| Crystal | Method | Remark | Result |
|---|---|---|---|
| amorphous SiO2/HfO2 with a dipole layer of Mo oxide (10.9×10¹⁴ cations/cm²) | ML-r2SCAN meta-GGA | a learned potential made the glass; this method failed a lab check; the HfO2 is largely crystalline | Vth change -0.245 V |
| monolayer SnS on Mo(100) | ML-r2SCAN+rVV10 with HSE06 band edges | this method failed a lab check | electron Schottky barrier 0.81 eV |